* Zr5In3 in P63/mcm, no. 193, (10-10) facet: ML-DFT-r2SCAN workfunction 4.34 eV
* Sr2AuH6 in Fm-3m, (110) surface: ML-DFT-r2SCAN workfunction 2.76 eV
* SrNi4In2 in I4/mcm, (112) surface: ML-DFT-r2SCAN workfunction 3.51 eV
* Mn2CoSn in Imm2, no. 44, (001) facet: ML-DFT-r2SCAN workfunction 4.29 eV
* KIrGa6 in P4/mmm, no. 123, (102) facet: ML-DFT-r2SCAN workfunction 3.69 eV
* Re2O3 in R-3m, no. 166, (10-17) facet: ML-r2SCAN+rVV10 workfunction 5.37 eV
* NaMg4Cd2Ga in I4/mcm, no. 140, (211) facet: ML-DFT-r2SCAN workfunction 3.48 eV
* YSe in Fm-3m, no. 225, (100) facet: ML-DFT-r2SCAN workfunction 2.69 eV